These calculated values have been blurred a little, so none is exact.

As for the carbon-magnesium pair (C$_{\mathrm{Si}}$–Mg$_{\mathrm{Si}}$) in β-Si$_{3}$N$_{4}$, the transition level above valence band (0/-1) with approximate PBE0 comes out at about 2.75 eV.
The entry for the Pr$_{2}$O$_{2}$Te(102)/orthorhombic BaTiO$_{3}$(100) interface records the approximate r²SCAN+rVV10 work of separation as 1.71 J/m².
Method: approximate HSE06 hybrid DFT; property: energy relative to the main interface site (in place of Si, in the interior of Si0.75Ge0.25); structure: Al in place of Ge or Si at the interface of Si0.75Ge0.25 on Si(110) (1.19×10¹⁴ per cm²) (remark: the alloy is an ordered stand-in); value: -0.01 eV.
Method: approximate dielectric-dependent hybrid + spin-orbit coupling; property: hole barrier from the first layer into the second; structure: the β-AlGaO$_{3}$/β-AlIn$_{0.25}$Ga$_{0.75}$O$_{3}$ heterojunction, (001) orientation, at the in-plane lattice constant of β-Ga$_{2}$O$_{3}$ (remark: this method failed a lab check: barrier for holes); value: about 0.17 eV.
As for the LaAl$_{0.25}$Lu$_{0.75}$O$_{3}$/PbSnO$_{3}$ heterojunction, (001) orientation, at the in-plane lattice constant of PbSnO$_{3}$ (remark: this method failed a lab check: barrier for electrons), the electron barrier from the first layer into the second with approximate dielectric-dependent hybrid + spin-orbit coupling comes out at -3.16 eV.
Turning to Ir-doped Au at 700 K, the approximate r2SCAN meta-GGA free energy of segregation to grain boundaries amounts to about -0.07 eV.
Estimated segregation energy from the bulk for Sb in a void of the film (site 1, with 4 Ti and 5 Si as neighbours) at a contact of amorphous Ti0.50Si0.50 on Si, sample 23 (approximate r²SCAN (VASP, relaxed)): about -1.0 eV.
Here the binding energy (positive if they attract) (S_N(0) + Sc_Al(0) → S_N–Sc_Al(0)) for S on N's site next to Sc on Al's site in wurtzite AlN (P63mc) is given by approximate PBE0 as about 0.72 eV.
Our approximate HSE06 hybrid DFT estimate of the top of the highest hop in which the guest moves for silicon-vacancy-assisted migration of silicon-site gallium in Si (Fd$\bar{3}$m, no. 227, diamond-cubic, singly negative, unpaired electrons: 2) is about 0.51 eV.
Next is a Σ11(332) grain boundary in Rh (second structure) with S at interstitial site 1 in a 2-fold supercell, where approximate r²SCAN (VASP, on a learned potential's structure, cutoff ev: 450, mesh ang: 32, semicore: True) puts the segregation energy per defect at about -2.25 eV.
